Surrogate-model predictions for known or invented materials (not calculations)

Q: What does ML-hybrid DFT (HSE06) give for CdRb$_{2}$O$_{2}$ (I4/mmm, No. 139)?
A: The predicted band gap E$_{g}$ is 3.0 eV.

Task: estimate the ML-DFT (r2SCAN) result for Ag$_{4}$Th$_{7}$Y$_{3}$ (C2/m, No. 12).
Answer: predicted band gap E$_{g}$ 0.0 eV

Q: What does an ML model of a dielectric-dependent hybrid + spin-orbit coupling give for β-Al$_{0.25}$In$_{0.25}$Ga$_{1.5}$O$_{3}$/β-Ga$_{1.5}$In$_{0.5}$O$_{3}$ on a (−201) β-Al$_{1.5}$Ga$_{0.5}$O$_{3}$ substrate (remark: this method failed a lab check)?
A: The E$_{c}$(β-In$_{0.5}$Ga$_{1.5}$O$_{3}$) - E$_{c}$(β-Al$_{0.25}$In$_{0.25}$Ga$_{1.5}$O$_{3}$) is -0.3 eV.

Q: What does an ML model of the study of adsorption in HSE06+D4 (starting from r²SCAN's structures) give for the (11-20) surface of Ti2VBi2 (R-3m)?
A: The HSE06-D4 E$_{ad}$ of O is -2.6 eV.

Task: estimate the ML-DFT (r2SCAN) result for a neutral vacant Ca site in Ti$_{4}$Ca$_{3}$ZnO$_{12}$ (P2$_{1}$/c, No. 14) (Ca-rich).
Answer: ΔE$_{f}$ 9.4 eV

Q: What does ML-DFT (r2SCAN) give for the (111) surface of PdCu2Au9 (P4/mmm)?
A: The E$_{surf}$ is 1.0 J/m2.

Q: What does ML-DFT (r2SCAN) give for amorphous Se-Si-As (16 at.% Si and 10 at.% As, balance Se) (remark: a learned potential made the glass)?
A: The static relative permittivity ε$_{r}$ is 7.2.

Q: What does ML-r²SCAN+U give for Cr$_{3}$Ti$_{4}$P$_{6}$O$_{24}$ (P2$_{1}$, No. 4) (remark: without LO-TO splitting)?
A: The highest-frequency Γ mode without LO–TO splitting is 1225 cm^-1.

Q: What does ML-DFT (r2SCAN) give for Ti2VB8 (C2/m)?
A: The E$_{f}$ is -0.7 eV per atom.

Q: What does ML-r²SCAN with HSE06 band edges give for the Ge (111)–ScAg interface (remark: this method failed a lab check)?
A: The Schottky barrier Φ$_{n}$ is 0.3 eV.

Task: estimate the ML-r²SCAN with HSE06 band edges result for WIr3 on α-Ga2O3(0001) (remark: this method failed a lab check).
Answer: Schottky barrier Φ$_{n}$ 1.2 eV

Task: estimate the ML-DFT (r2SCAN) result for the (001) facet of RuLaCa$_{2}$Sr (P4/mmm, No. 123).
Answer: workfunction 2.5 eV

Q: What does ML-hybrid DFT (HSE06) give for Na2SbPtI9 (P-3)?
A: The electronic dielectric constant is 5.7.

Q: What does ML-HSE06, on the structure from r²SCAN+rVV10 give for Pb2CuUS5 (Cmc21)?
A: The optical dielectric constant ε$_{∞}$ calculated with HSE06 is 9.

Q: What does ML-DFT (r2SCAN) give for TlHP$_{2}$O$_{6}$ (P-1, No. 2)?
A: The average electron effective mass is 0.9 m0.

Q: What does ML-DFT (r2SCAN) give for Li$_{3}$FeAs$_{2}$O$_{8}$ (C2/m, No. 12)?
A: The E$_{f}$ is -1.8 eV per atom.

Q: What does ML-r²SCAN+rVV10 with HSE06 band edges give for monoclinic ScNbO$_{4}$ (010) deposited on cubic ZrO$_{2}$ (110)?
A: The E$_{v}$(ScNbO$_{4}$) - E$_{v}$(ZrO$_{2}$) is -0.7 eV.

Task: estimate the ML-DFT (r2SCAN) result for CsLi6IrO6 (R-3m).
Answer: average electron effective mass 16 m0

Q: What does ML-DFT (r2SCAN) give for SnAl$_{3}$Au$_{4}$Ca$_{2}$ (P-4m2, No. 115)?
A: The E$_{f}$ is -0.6 eV per atom.

Task: estimate the ML-DFT (r2SCAN) result for V$_{6}$HfO$_{12}$ (Imm2, No. 44).
Answer: predicted band gap E$_{g}$ 0.1 eV

Q: What does ML-DD-r²SCANH with spin-orbit coupling give for ScSbO$_{4}$ (Pbcn, No. 60)?
A: The predicted band gap E$_{g}$ is 5.7 eV.

Q: What does ML-DFT (r2SCAN) give for InCa$_{2}$PN$_{4}$ (P2$_{1}$, No. 4)?
A: The average LTC at room temperature excluding isotope scattering, from r2SCAN Boltzmann transport calculations is 7 W m-1 K-1.

Task: estimate the ML-r²SCAN+rVV10 result for B$_{5}$H$_{6}$BrClN$_{4}$ (C2/c, No. 15).
Answer: effective mass of a hole (m*$_{h}$) 6 m0

Task: estimate the ML-DFT (r2SCAN) result for GaAlSiSe (P2$_{1}$/c, No. 14).
Answer: average electron effective mass 0.4 m0